non-crystalline SiO2-ZnO-CaO (34 mol% ZnO and 13 mol% CaO, balance SiO2); ML-r²SCAN with HSE06's shift (remark: a learned potential made the glass; this method failed a lab check); estimated Eg (Tauc): 4.7 eV
non-crystalline Ta2O5-La2O3 (30 mol% La2O3, balance Ta2O5); ML-r²SCAN+rVV10 (remark: a learned potential made the glass); E_form: -3.3 eV per atom
Sc2BC2 in I4/mmm; ML-r²SCAN; direction-averaged coefficient of linear thermal expansion (CLTE) at room temperature: 7 10⁻⁶/K
TeO2 in P212121, #19, C_{O}; ML-r²SCAN with HSE06 band edges (remark: further charges may be stable); (0/1-) CTL above the VBM: 2.4 eV